# Output of a DFT surrogate for real and hypothetical materials

| formula | space group | theory | result |
|---|---|---|---|
| Mg2Ga4GeS6 | P321 | ML-HSEsol | electronic permittivity 6.27 |
| Cs2PaNb2Ni5S12 | P21/c | ML-r²SCAN | electronic permittivity 7.98 |
| KBaB5O9 | P2_1/c, #14 | ML-r²SCAN | electronic permittivity 2.56 |
| CaBeB6O11 | C2, #5 | ML-HSE | electronic permittivity 2.64 |
| Ba2SnF8 | C2/m | ML-HSE | electronic permittivity 2.14 |
| Ba2ScTaS6 | I-4 | ML-r²SCAN | electronic permittivity by r2SCAN 8.3 |
| Cs2TaNbO6 | Cc, #9 | ML-r²SCANh | electronic permittivity 4.08 |
| SrBeAl(BO3)2F | R3, #146 | ML-HSE | electronic permittivity 2.46 |